formula, space group, functional, "vF,rms [×10⁵ m/s]"
PtAgAu, P3m1, ML-r2SCAN, 9.2
Zr3Ni2Ru, P4/mmm, ML-r2SCAN, 4.08
Sc4PtZn3, P4/mmm, ML-r2SCAN, 4.40
Sr2Sb4Ga3Bi, P-4m2, ML-r2SCAN, 9.3
ZnRhGe, I4mm, ML-r2SCAN, 6.71
LaSc2Se4, Cmcm, ML-r2SCAN, 3.17
Y2TiNb2In4Bi3, P4/mmm, ML-r2SCAN, 3.98
Mg2PtZn, Pmmn, ML-r2SCAN, 9.6
La7Hf3Sc7Ru2Pt7, P-31m, ML-r2SCAN, 2.45
Au2As, Fm-3m, ML-r2SCAN, 10.3
Ti3Cr2Si3B, Pmma, ML-r2SCAN, 2.03
Pt6AgAuP2, P6/mmm, ML-r2SCAN, 5.69
Na2Sm2Sn3, Cmcm, ML-r2SCAN, 3.65
SrIr2GeAs, I4mm, ML-r2SCAN, 5.67
Hf5Ru6Pt, P63/m, ML-r2SCAN, 3.83
NbRh2Ga4, I4/mmm, ML-r2SCAN, 5.06
Nb2W3Mo4, P-3m1, ML-r2SCAN, 8.0
Ni6Zn5B, Cmmm, ML-r2SCAN, 6.06
Ca3Pd2Si3, Cmcm, ML-r2SCAN, 4.16
Zr2Ti2InPd, P-4, ML-r2SCAN, 2.01
La2Au3Al6, P-62m, ML-r2SCAN, 4.12
Sr2YZr2, Cmmm, ML-r2SCAN, 3.13
V2Ga, I4/mcm, ML-r2SCAN, 2.37
Fe6In2BO, Fm-3m, ML-r2SCAN, 2.89